Machine-learning estimates, not calculations

W(i) diffusion in monoclinic HfO2 (net charge 0) was studied in ML-estimated HSE06, where its migration barrier equals 2.83 eV. Within ML-HSE06, a substitutional Ge impurity at the Si site complexed with a substitutional Sb impurity at the C site in 4H-SiC is found to have a binding energy (positive if they attract) (Ge_Si(0) + Sb_C(+2) → Ge_Si–Sb_C(+2)) of -0.14 eV.